ML-r²SCAN gives orthorhombic Ba4MgTiNb2O12 [Pnma] a hole effective mass of 2.92 m0.
ML-r²SCAN predicts that triclinic V4NiOs [P-1] has a ρ(300 K) of 50 μΩ cm.
ML-r²SCAN gives orthorhombic Sr2RhSe3F [Pca21] a m_e* of 0.54 m0.
ML-r2SCAN with HSE06 band edges predicts that ScPt3 on InP(001) (remark: this method failed a lab check) has a Schottky barrier height for electrons of 0.33 eV.
ML-r2SCAN with HSE06 band edges predicts that C on As's site in InAl3As4 [P-43m] (in the growth that favours it most) (remark: further charges may be stable) has a formation energy with the Fermi level at midgap of 1.34 eV.
ML-r2SCAN+rVV10 predicts that the (310) surface of Ta3Sc2N [P4132] has a surface formation energy of 2.51 J/m².
ML-r2SCAN+rVV10 on a learned potential's paths predicts that V_S migration in trigonal tin disulfide [P-3m1] (ion charge: -2, path: the easiest) has an activation energy for migration of 1.28 eV.
ML-r²SCAN predicts that amorphous Sb44Te12S35Si9 (remark: a learned potential made the glass) has a static relative permittivity ε_r of 23.5.
ML-r2SCAN+rVV10 with HSE06 band edges predicts that P21/c SrBiO3(10-1) on Fd-3m ZnGa2O4(100), fit 2 has a valence band discontinuity ΔE_v (positive if higher in SrBiO3) of 2.05 eV.
ML-r2SCAN+rVV10 with HSE06 band edges predicts that a CuBSe2(101) (I-42d)/SrMg2N2(10-11) (P-3m1) heterostructure has a valence band discontinuity ΔE_v (positive if higher in CuBSe2) of 0.06 eV.
ML-r2SCAN with HSE06 band edges gives the Pd2B/Ga2AsP(001) interface (remark: this method failed a lab check) a Schottky barrier height for electrons of 1.16 eV.
ML-r2SCAN+D3 gives amorphous Ge8As19Sb4Se31S38 (at.%) (remark: a learned potential made the glass) an estimated energy gap excluding band tails of 1.93 eV.
ML-r2SCAN+rVV10 gives the thallium(0001)/sodium chloride (001) (rock salt type) interface (remark: this method failed a lab check) an ideal work of separation (W_sep) of 0.26 J/m².
ML-r2SCAN+rVV10 gives amorphous (SiO2)0.742(B2O3)0.17(Na2O)0.088 (remark: a learned potential made the glass) a gravimetric density of 2.17 g/cm3.
ML-r²SCAN gives monoclinic Sc4AuC2As [P21/m] a ħω_p of 2.15 eV.
ML-r2SCAN+U+rVV10 predicts that triclinic MgMn4O4F6 [P1] has a hole effective mass of 8.8 m0.
ML-HSE06 gives Na5Ga3AgAs17 [C2/m] an estimated band-gap energy of 1.05 eV.
ML-r2SCAN+rVV10 with HSE06 band edges gives the lanthanum monosulfide (100) (Fm-3m)/cesium bromide (110) (Pm-3m) interface (remark: this method failed a lab check) a Schottky barrier height for electrons of 0.80 eV.
ML-r²SCAN predicts that the (111) surface plane of monoclinic W2MoN5 [Pc] has a work function φ of 5.01 eV.
ML-r²SCAN gives orthorhombic ordered Sr0.75Ca0.25S [Cmmm] (remark: without LO-TO splitting) a highest optical phonon frequency at Γ of 266 cm-1.
ML-r2SCAN+rVV10 with HSE06 band edges predicts that Bi-site Cr (Cr_Bi) in orthorhombic bismuth thiophosphate [Ibca] (remark: further charges may be stable) has a (0/-1) defect level above the top of the valence band of 1.63 eV.
ML-r2SCAN+rVV10 gives potassium magnesium fluoride (100) (Pm-3m) grown on copper dialuminide (101) (I4/mcm) (remark: this method failed a lab check) a separation work of 0.60 J/m².
ML-r2SCAN, quasi-harmonic to first order predicts that YZrWOs3 [C2/m] has a r2SCAN-calculated average linear thermal expansivity at room temperature of 5.9 ppm/K.
ML-r²SCAN predicts that the (101) surface plane of tetragonal SrNi2Zn2 [P4/nmm] has a work function φ of 2.66 eV.